crystal  symmetry  case  theory  remark  result
Ag2S2O3  P2_1/c, monoclinic  -  ML-DFT (r2SCAN)  -  hole mass 1.9 m_0
ZnNiS2  P2_1/m, monoclinic  sulfur-on-zinc antisite defect  ML-DD-RSH-CAM  further charges may be stable  (0/+) charge transition level above the VBM 0.7 eV
CuP3O9  Cc, monoclinic  -  ML-DFT (r2SCAN)  without LO-TO splitting  highest Γ-point phonon frequency 1268 cm⁻¹
Ge/In0.125Ga0.875As0.125Sb0.875 on Si(001)  -  -  ML-HSE06+SOC  this method failed a lab check  conduction-band offset (second layer minus the first layer) -0.1 eV